formula, symmetry, system, theory, remark, result
tetragonal Al2SeS2, I41md, "(110)-oriented surface, from the bulk band edges", ML-r2SCAN+rVV10, -, valence band maximum below the vacuum level 6.14 eV
"melt-quenched amorphous La–Sc–Al–O (35.2 at.% La, 2.8 at.% Sc, 2 at.% Al and 60 at.% O)", -, -, ML-r²SCAN, a learned potential made the glass, per-atom formation energy -3.34 eV/atom
Hf2FeO4, Fd-3m, "neutral O vacancy, O-rich", ML-r²SCAN, -, E_form 5.69 eV
AlW/a-HfSiO4, -, -, ML-r²SCAN, a learned potential made the glass, W_sep (unrelaxed) 1.17 J/m^2
Ni2Pd5GaS2, I4/mmm, -, ML-r²SCAN, -, estimated energy gap 0.00 eV
RhZn, Pm-3m, -, ML-r²SCAN, -, electron-phonon resistivity at 300 K 4.7 μΩ cm
"melt-quenched amorphous Zr–Ta–Nb–Ti–O (15.9 at.% Zr, 11.5 at.% Ta, 1.9 at.% Nb, 1.9 at.% Ti and 68.9 at.% O)", -, -, ML-r2SCAN+rVV10, a learned potential made the glass, ρ 6.34 g/cm^3
Ge0.75Si0.25–Ge0.71875Si0.28125 heterointerface (substrate: Si0.125Ge0.875(001)), -, -, ML-HSE06 + SOC, this method failed a lab check, conduction-band edge of the second layer above that of the first layer -0.04 eV
monolayer PtS2 on Ga(010), -, -, ML-r2SCAN+rVV10, -, Wad (unrelaxed) 0.90 J/m^2
"melt-quenched amorphous K–B–Si–Al–O (19.2 at.% K, 13.2 at.% B, 10 at.% Si, 3.2 at.% Al and 54.3 at.% O)", -, -, ML-r²SCAN, a learned potential made the glass, static dielectric constant 5.95
KCl(110) on a ZnSnP2(110) substrate, -, -, ML-r2SCAN+rVV10 with HSE06 band edges, -, valence-band edge of the film above that of the substrate -3.38 eV
In0.8125Ga0.1875As0.0625P0.9375–Ga0.1875In0.8125As heterointerface (substrate: AlAs0.75Sb0.25(001)), -, -, ML-HSE06 + SOC, this method failed a lab check, valence-band edge of the first layer above that of the second layer -0.55 eV
monoclinic SrRuPtBi2, P21/m, -, ML-HSE, -, estimated energy gap 0.00 eV
"melt-quenched amorphous Si–Al–Sc–Mg–O (21.8 at.% Si, 6.9 at.% Al, 4.4 at.% Sc, 3.3 at.% Mg and 63.7 at.% O)", -, -, an ML model of a learned potential, -, ρ 2.51 g/cm^3
cubic tin, Fd-3m, dilute Ag dopant, ML-r²SCAN, -, enthalpy of solution from the pure element 0.95 eV
amorphous Se75Zn22Hf3 oxide, -, -, ML-r²SCAN, a learned potential made the glass, static dielectric constant 9.5
tetragonal Zr6ZnGa, P4/mmm, -, ML-HSE, -, estimated energy gap 0.00 eV
monoclinic Ba6Pd5O15, C2, -, ML-r²SCAN, -, ΔHf -1.81 eV/atom
Ca6Y3Ga3Pt7Pb3, I4/m, -, ML-GGA-PBEsol, -, estimated energy gap 0.00 eV
monoclinic magnesium metasilicate, C2/c, "O interstitial, growth conditions giving the lowest defect formation energy", ML-r2SCAN with HSE06 band edges, further charges may be stable, defect formation energy at mid-gap 2.91 eV
rhombohedral GaSCl, R-3m, -, ML-r²SCAN, -, shear modulus 11.3 GPa
a-B0.8Nd0.2O1.5/SiGe insulator-semiconductor interface, -, -, ML-r2SCAN with hybrid band edges, a learned potential made the glass; this method failed a lab check; 4f levels left out, conduction-band edge of the insulator above that of the semiconductor 3.35 eV
tetragonal Sr2NiGa5Si, P4/n, -, ML-r²SCAN, -, plasma frequency ωp 3.82 eV
cubic Hg3ZnTe4, P-43m, -, ML-r2SCAN and r2SCAN+rVV10, -, electronic contribution to the dielectric constant 12.6
"crystalline NbWC2/a-HfO2, interfacial oxygen 4.5 nm⁻²", -, -, ML-r²SCAN, a learned potential made the glass; this method failed a lab check, effective work function (EWF) 4.16 eV
N2O, Pnma, interstitial H, "an ML model of the study of a defect (r2SCAN+rVV10, against HSE06's band edges)", further charges may be stable, "defect formation energy (DFE) with EF at the center of the band gap, under defect-favoring growth conditions 2.36 eV"
cubic chromium metal, Im-3m, dilute In dopant, ML-r²SCAN, -, enthalpy of solution from the pure element 1.23 eV
rhombohedral Ca4IrO6, R-3c, (11-20)-oriented surface, ML-r²SCAN, -, valence band maximum below the vacuum level 2.94 eV
cubic Rb2Ni2Mo3O12, P213, -, ML-HSE, -, estimated energy gap 4.94 eV
Zr2GaSn2Pt2Pb, P-1, -, ML-r²SCAN, -, plasma frequency ωp 2.88 eV
orthorhombic MnCoAsN, Cmmm, "N vacancy migration, path: the easiest", ML-r2SCAN on a learned potential's paths, -, migration barrier 1.41 eV
MgMoN2, P-6m2, at 300 K, ML-r2SCAN+rVV10, -, monoisotopic lattice thermal conductivity 75 W/(m K)